# Properties predicted by machine learning for known or invented materials (not calculations)

According to ML-HSE06 with spin–orbit coupling, In0.375Ga0.625As/In0.6875Al0.3125As0.75Sb0.25 on GaAs0.75Sb0.25(001) (remark: this method failed a lab check) has a band offset VBM(first layer) − VBM(second layer) of -0.33 eV.